Estimates for ideal, clean interfaces

## P-6m2 WN(10-10) on I4/mmm RbAgO(110)
ML-estimated r2SCAN+rVV10 results
remark: this method failed a lab check: work of separation
work of separation W_sep: 0.54 J m⁻²

## TiAl3(112)/LaRh2(110) interface
ML-estimated r2SCAN+rVV10 results
work of separation W_sep: 3.52 J m⁻²

## Co(0001)/RuB2(210) interface
ML-estimated r2SCAN+rVV10 results
remark: this method has passed no lab check, and failed one on pairs that react
work of separation W_sep: 3.87 J m⁻²

## Fd-3m TiW(100) [bcc (100)] on Fm-3m Co2MnAl(100)
ML-estimated r2SCAN+rVV10 results
work of separation W_sep: 4.57 J m⁻²

## P63/mmc Re(0001) on I4/mmm Y2BiO2(001)
ML-estimated r2SCAN+rVV10 results
work of separation W_sep: 2.89 J m⁻²

## Cu6Sn5(001)/PrMg(110) interface
ML-estimated r2SCAN+rVV10 results
work of separation W_sep: 2.21 J m⁻²

## Y(0001)/Si-ended CoSi(111) interface
ML-estimated r2SCAN+rVV10 results
remark: this method has passed no lab check, and failed one on pairs that react
work of separation W_sep: 3.81 J m⁻²

## ZrSiSe(001)/RuAl(111) interface
ML-estimated r2SCAN+rVV10 results
work of separation W_sep: 1.95 J m⁻²

## KNbO3(010)/RbF(100) interface
ML-estimated r2SCAN+rVV10 results
work of separation W_sep: 0.32 J m⁻²

## Y2O3(110)/GaP(110) interface
ML-estimated r2SCAN+rVV10 results
work of separation W_sep: 1.45 J m⁻²

## hexagonal Co(10-10)/ScB2(10-11) interface
ML-estimated r2SCAN+rVV10 results
work of separation W_sep: 3.49 J m⁻²

## Li2AgSb(110)/NaH(100) interface
ML-estimated r2SCAN+rVV10 results
work of separation W_sep: 0.47 J m⁻²

## Pnma LaBO3(011) on Pnma TlF3(010)
ML-estimated r2SCAN+rVV10 results
work of separation W_sep: 1.05 J m⁻²

## Co2B(101)/ZrSiS(001) interface
ML-estimated r2SCAN+rVV10 results
work of separation W_sep: 1.58 J m⁻²

## ScB12(100)/LiC(011) interface
ML-estimated r2SCAN+rVV10 results
remark: this method failed a lab check: work of separation
work of separation W_sep: 1.68 J m⁻²

## P-62m Pd2Ge(10-10) on P-3m1 CaMg2N2(10-11)
ML-estimated r2SCAN+rVV10 results
remark: this method failed a lab check: work of separation
work of separation W_sep: 1.69 J m⁻²